Estimated by a model fitted to DFT

Formula; Theory; Remark; W_sep [J/m²]
P63/mmc Ta2GaC(0001) on R-3c LaAlO3(0001); ML-r²SCAN+rVV10; this method failed a lab check: work of separation; 1.26
R-3m RbHoSe2(10-11) on P-3m1 MgAl2C2(10-11); ML-r²SCAN+rVV10; -; 0.51
β-Co(110)/Ta₅Si₃(110); ML-r²SCAN+rVV10; -; 5.11
YMg(100)/PtGe₂(110); ML-r²SCAN+rVV10; -; 3.32
Ge₂As₂Te₅(0001)/MgTi₂O₅(001); ML-r²SCAN+rVV10; -; 0.35
ErSb(100)/Sr₄P₂O(001); ML-r²SCAN+rVV10; this method failed a lab check: work of separation; 0.69
α-W(100)/TmIn₃(100); ML-r²SCAN+rVV10; -; 4.1
ScGe(111)/CuAlSe₂(103); ML-r²SCAN+rVV10; this method failed a lab check: work of separation; 1.29
V₃B₂(100)/ZnAs(001); ML-r²SCAN+rVV10; this method failed a lab check: work of separation; 2.81
CuAl(001)/Cu₂ZnGeTe₄(001); ML-r²SCAN+rVV10; this method failed a lab check: work of separation; 1.6
Pnma PtSi(101) on Pnma BiCuS2(001); ML-r²SCAN+rVV10; this method failed a lab check: work of separation; 1.12
SrRuO₃(010)/Ba₃SnO(100); ML-r²SCAN+rVV10; -; 3.37
Cu(001)/MoO₃(100) (molybdite type) interface; ML-r²SCAN+rVV10; this method failed a lab check: a work of adhesion's change between two substrates; 1.13
Ag₂BaS₂(0001)/PbCl₂(001); ML-r²SCAN+rVV10; -; 0.51
α-W(110)/LiNbO₂(0001); ML-r²SCAN+rVV10; this method failed a lab check: work of separation; 0.88
Ta₅B₆(010)/Sr₂Ge(100); ML-r²SCAN+rVV10; this method failed a lab check: work of separation; 1.72
ZrSi₂(010)/CoPt(001); ML-r²SCAN+rVV10; -; 6.41
Pt₂Si₃(0001)/Ni₅Ge₃(100); ML-r²SCAN+rVV10; -; 3.35
SrGd₂O₄(001)/Li₂S(110); ML-r²SCAN+rVV10; -; 0.64
Er(0001)/TiSi₂(001) (Fddd); ML-r²SCAN+rVV10; -; 3.1
Pa(110)/AlN(112̄0); ML-r²SCAN+rVV10; this method failed a lab check: work of separation; 3.12
YGa₂(112̄0)/AlAs(111)A; ML-r²SCAN+rVV10; this method failed a lab check: work of separation; 2.12
NiS(112̄0)/FePt(001); ML-r²SCAN+rVV10; -; 3.59
Fm-3m Rh(100) on P42/nmc ZrO2(101); ML-r²SCAN+rVV10; this method failed a lab check: work of separation; 1.59